Surrogate-model predictions for known or invented materials (not first-principles results)

We ran ML-DFT-r2SCAN on amorphous SiO₂/HfO₂ with a dipole layer of Be oxide (3.6×10¹⁴ cations/cm²) (remark: a learned potential made the glass; this method failed a lab check; the HfO2 is largely crystalline) and found that its threshold voltage shift ΔVth is 0.054 V.

When a stack with a mixed oxide of promethium (75%) and tungsten (25%) between amorphous SiO₂ and amorphous HfO₂ is calculated with ML-DFT-r2SCAN (remark: a learned potential made the glass; this method failed a lab check; the HfO2 is largely crystalline), the threshold voltage shift ΔVth is -0.403 V.

When a stack with a mixed oxide of cobalt (75%) and strontium (25%) between amorphous SiO₂ and amorphous HfO₂ is calculated with ML-DFT-r2SCAN (remark: a learned potential made the glass; this method failed a lab check; the HfO2 is largely crystalline), the threshold voltage shift ΔVth is -0.590 V.

We ran ML-DFT-r2SCAN on amorphous SiO2/HfO2 with an oxide layer of 75% Pm and 25% Zr (remark: a learned potential made the glass; this method failed a lab check; the HfO2 is largely crystalline) and found that its threshold voltage shift ΔVth is -0.441 V.

We ran ML-DFT-r2SCAN on amorphous SiO2/HfO2 with an oxide layer of 50% Ta and 50% Hg (remark: a learned potential made the glass; this method failed a lab check; the HfO2 is largely crystalline) and found that its threshold voltage shift ΔVth is -0.607 V.

We ran ML-DFT-r2SCAN on amorphous SiO2/HfO2 with an oxide layer of 75% Ge and 25% Sm (remark: a learned potential made the glass; this method failed a lab check; the HfO2 is largely crystalline) and found that its threshold voltage shift ΔVth is -0.169 V.

We ran ML-DFT-r2SCAN on a stack with a mixed oxide of indium (75%) and mercury (25%) between amorphous SiO₂ and amorphous HfO₂ (remark: a learned potential made the glass; this method failed a lab check; the HfO2 is largely crystalline) and found that its threshold voltage shift ΔVth is -0.423 V.

When a stack with a mixed oxide of scandium (75%) and carbon (25%) between amorphous SiO₂ and amorphous HfO₂ is calculated with ML-DFT-r2SCAN (remark: a learned potential made the glass; this method failed a lab check; the HfO2 is largely crystalline), the threshold voltage shift ΔVth is -0.178 V.

When amorphous SiO2/HfO2 with an oxide layer of 50% Ge and 50% Li, at 3.6×10¹⁴ cations/cm² is calculated with ML-DFT-r2SCAN (remark: a learned potential made the glass; this method failed a lab check; the HfO2 is largely crystalline), the threshold voltage shift ΔVth is -0.546 V.

We ran ML-DFT-r2SCAN on a-SiO₂/YO_x/a-HfO₂ (remark: a learned potential made the glass; this method failed a lab check; the HfO2 is largely crystalline) and found that its threshold voltage shift ΔVth is -0.389 V.

We ran ML-DFT-r2SCAN on a stack with a mixed oxide of molybdenum (75%) and aluminum (25%) between amorphous SiO₂ and amorphous HfO₂ (remark: a learned potential made the glass; this method failed a lab check; the HfO2 is largely crystalline) and found that its threshold voltage shift ΔVth is -0.076 V.

We ran ML-DFT-r2SCAN on a stack with a mixed oxide of silver (50%) and phosphorus (50%) between amorphous SiO₂ and amorphous HfO₂ (remark: a learned potential made the glass; this method failed a lab check; the HfO2 is largely crystalline) and found that its threshold voltage shift ΔVth is -0.855 V.

When a stack with a mixed oxide of niobium (50%) and zirconium (50%) between amorphous SiO₂ and amorphous HfO₂ is calculated with ML-DFT-r2SCAN (remark: a learned potential made the glass; this method failed a lab check; the HfO2 is largely crystalline), the threshold voltage shift ΔVth is -0.114 V.

We ran ML-DFT-r2SCAN on amorphous SiO2/HfO2 with an oxide layer of 75% Zr and 25% Sc (remark: a learned potential made the glass; this method failed a lab check; the HfO2 is largely crystalline) and found that its threshold voltage shift ΔVth is -0.087 V.

We ran ML-DFT-r2SCAN on a stack with a mixed oxide of titanium (75%) and lead (25%) between amorphous SiO₂ and amorphous HfO₂ (remark: a learned potential made the glass; this method failed a lab check; the HfO2 is largely crystalline) and found that its threshold voltage shift ΔVth is -0.296 V.

We ran ML-DFT-r2SCAN on amorphous SiO2/HfO2 with an oxide layer of 50% B and 50% Yb (remark: a learned potential made the glass; this method failed a lab check; the HfO2 is largely crystalline) and found that its threshold voltage shift ΔVth is -0.196 V.

When a stack with a mixed oxide of zirconium (75%) and germanium (25%) between amorphous SiO₂ and amorphous HfO₂ is calculated with ML-DFT-r2SCAN (remark: a learned potential made the glass; this method failed a lab check; the HfO2 is largely crystalline), the threshold voltage shift ΔVth is -0.095 V.

We ran ML-DFT-r2SCAN on a stack with a mixed oxide of germanium (75%) and cerium (25%) between amorphous SiO₂ and amorphous HfO₂ (remark: a learned potential made the glass; this method failed a lab check; the HfO2 is largely crystalline) and found that its threshold voltage shift ΔVth is -0.296 V.

When a stack with a mixed oxide of phosphorus (75%) and vanadium (25%) between amorphous SiO₂ and amorphous HfO₂ is calculated with ML-DFT-r2SCAN (remark: a learned potential made the glass; this method failed a lab check; the HfO2 is largely crystalline), the threshold voltage shift ΔVth is -0.457 V.

We ran ML-DFT-r2SCAN on a stack with a mixed oxide of neodymium (50%) and magnesium (50%) between amorphous SiO₂ and amorphous HfO₂ (remark: a learned potential made the glass; this method failed a lab check; the HfO2 is largely crystalline) and found that its threshold voltage shift ΔVth is -0.487 V.

We ran ML-DFT-r2SCAN on a stack with a mixed oxide of radium (75%) and molybdenum (25%) between amorphous SiO₂ and amorphous HfO₂ (remark: a learned potential made the glass; this method failed a lab check; the HfO2 is largely crystalline) and found that its threshold voltage shift ΔVth is -1.029 V.

When a stack with a mixed oxide of tantalum (75%) and yttrium (25%) between amorphous SiO₂ and amorphous HfO₂ is calculated with ML-DFT-r2SCAN (remark: a learned potential made the glass; this method failed a lab check; the HfO2 is largely crystalline), the threshold voltage shift ΔVth is -0.167 V.

When a stack with a mixed oxide of gadolinium (75%) and zirconium (25%) between amorphous SiO₂ and amorphous HfO₂ is calculated with ML-DFT-r2SCAN (remark: a learned potential made the glass; this method failed a lab check; the HfO2 is largely crystalline), the threshold voltage shift ΔVth is -0.352 V.

When a stack with a mixed oxide of uranium (50%) and zirconium (50%) between amorphous SiO₂ and amorphous HfO₂ is calculated with ML-DFT-r2SCAN (remark: a learned potential made the glass; this method failed a lab check; the HfO2 is largely crystalline), the threshold voltage shift ΔVth is -0.174 V.

When a stack with a mixed oxide of molybdenum (75%) and neodymium (25%) between amorphous SiO₂ and amorphous HfO₂ is calculated with ML-DFT-r2SCAN (remark: a learned potential made the glass; this method failed a lab check; the HfO2 is largely crystalline), the threshold voltage shift ΔVth is -0.337 V.

We ran ML-DFT-r2SCAN on a stack with a mixed oxide of tantalum (75%) and carbon (25%) between amorphous SiO₂ and amorphous HfO₂ (remark: a learned potential made the glass; this method failed a lab check; the HfO2 is largely crystalline) and found that its threshold voltage shift ΔVth is -0.316 V.

We ran ML-DFT-r2SCAN on amorphous SiO2/HfO2 with an oxide layer of 75% Ba and 25% Sn (remark: a learned potential made the glass; this method failed a lab check; the HfO2 is largely crystalline) and found that its threshold voltage shift ΔVth is -1.099 V.

When a stack with a mixed oxide of neodymium (75%) and lutetium (25%) between amorphous SiO₂ and amorphous HfO₂ is calculated with ML-DFT-r2SCAN (remark: a learned potential made the glass; this method failed a lab check; the HfO2 is largely crystalline), the threshold voltage shift ΔVth is -0.497 V.

When a stack with a mixed oxide of actinium (75%) and lithium (25%) between amorphous SiO₂ and amorphous HfO₂ is calculated with ML-DFT-r2SCAN (remark: a learned potential made the glass; this method failed a lab check; the HfO2 is largely crystalline), the threshold voltage shift ΔVth is -0.701 V.

When a stack with a mixed oxide of tin (75%) and technetium (25%) between amorphous SiO₂ and amorphous HfO₂ is calculated with ML-DFT-r2SCAN (remark: a learned potential made the glass; this method failed a lab check; the HfO2 is largely crystalline), the threshold voltage shift ΔVth is -0.068 V.

When a stack with a mixed oxide of boron (50%) and phosphorus (50%) between amorphous SiO₂ and amorphous HfO₂ is calculated with ML-DFT-r2SCAN (remark: a learned potential made the glass; this method failed a lab check; the HfO2 is largely crystalline), the threshold voltage shift ΔVth is -0.355 V.

We ran ML-DFT-r2SCAN on a stack with a mixed oxide of vanadium (75%) and samarium (25%) between amorphous SiO₂ and amorphous HfO₂ (remark: a learned potential made the glass; this method failed a lab check; the HfO2 is largely crystalline) and found that its threshold voltage shift ΔVth is -0.259 V.